Surrogate-model predictions

ML-estimated r²SCAN+rVV10 run on cubic Sr₃BiN(110) on top of cubic MnS(100) finished: work of separation = 0.75 J/m²
ML-estimated r²SCAN+rVV10 run on cubic VIr₃(110) on top of cubic InAs(110) (remark: this method failed a lab check: work of separation) finished: work of separation = 2.64 J/m²
ML-estimated r²SCAN+rVV10 run on cubic NdHg(100) on top of orthorhombic Mo₂C(111) finished: work of separation = 3.31 J/m²
ML-estimated r²SCAN+rVV10 run on cubic Li(110) on top of orthorhombic Ca₂SiO₄(100) (remark: this method failed a lab check: work of separation) finished: work of separation = 1.1 J/m²
ML-estimated r²SCAN+rVV10 run on Pb(111)/LaPO₄(001) (monazite structure) (remark: this method failed a lab check: a work of adhesion's change between two substrates) finished: work of separation = 0.4 J/m²
ML-estimated r²SCAN+rVV10 run on cubic HoRh(100) on top of tetragonal In(101) finished: work of separation = 3.08 J/m²
ML-estimated r²SCAN+rVV10 run on tetragonal NbGa₃(112) on top of cubic Pt(110) finished: work of separation = 4.36 J/m²
ML-estimated r²SCAN+rVV10 run on Ce(111) on AlN(10−10) (wurtzite structure) (remark: this method failed its lab check) finished: work of separation = 2.37 J/m²
ML-estimated r²SCAN+rVV10 run on Rh(001)/Ta-terminated TaN(0001) (ε-TaN structure) (remark: this method has passed no lab check, and failed one on pairs that react) finished: work of separation = 6.75 J/m²
ML-estimated r²SCAN+rVV10 run on Pt(001) on Ni2Si(210) (Co2Si structure) (remark: this method has passed no lab check, and failed one on pairs that react) finished: work of separation = 4.45 J/m²
ML-estimated r²SCAN+rVV10 run on tetragonal TaRu(101) on top of cubic Si(110) (remark: this method failed a lab check: work of separation) finished: work of separation = 4.01 J/m²
ML-estimated r²SCAN+rVV10 run on P63/mcm Hf5Ge3(10-11) on Fm-3m K2Te(110) (remark: this method failed a lab check: work of separation) finished: work of separation = 0.91 J/m²
ML-estimated r²SCAN+rVV10 run on P6/mmm SrPd5(10-10) on Fm-3m CoSi2(110) finished: work of separation = 4.02 J/m²
ML-estimated r²SCAN+rVV10 run on Ni(111)/Al-terminated Ta₂AlC(0001) (211 MAX structure) (remark: this method has passed no lab check, and failed one on pairs that react) finished: work of separation = 4.49 J/m²
ML-estimated r²SCAN+rVV10 run on Pm-3m ScF3(110) on P4mm BaTiO3(210) finished: work of separation = 1.32 J/m²
ML-estimated r²SCAN+rVV10 run on hexagonal MoP(0001) on top of cubic YSe(100) finished: work of separation = 2.63 J/m²
ML-estimated r²SCAN+rVV10 run on cubic TbMg(111) on top of cubic Pd₁₃Te₃(111) finished: work of separation = 3.91 J/m²
ML-estimated r²SCAN+rVV10 run on cubic Al(111) on top of hexagonal Ti(10-10) finished: work of separation = 3.44 J/m²
ML-estimated r²SCAN+rVV10 run on hexagonal Ti₂AlN(0001) on top of cubic LuMg(100) finished: work of separation = 3.06 J/m²
ML-estimated r²SCAN+rVV10 run on cubic Rb₂Se(110) on top of cubic ScPdSb(110) finished: work of separation = 0.91 J/m²
ML-estimated r²SCAN+rVV10 run on orthorhombic FeAl₃Si₂(100) on top of rhombohedral MgCN₂(01-12) (remark: this method failed a lab check: work of separation) finished: work of separation = 0.64 J/m²
ML-estimated r²SCAN+rVV10 run on cubic Fe₄N(111) on top of hexagonal ZrB₂(0001) finished: work of separation = 5.52 J/m²
ML-estimated r²SCAN+rVV10 run on hexagonal Ti₂InN(0001) on top of trigonal BaMg₂Sb₂(0001) (remark: this method failed a lab check: work of separation) finished: work of separation = 2.17 J/m²
ML-estimated r²SCAN+rVV10 run on tetragonal Sn(110) on top of tetragonal W₂B(101) finished: work of separation = 3.05 J/m²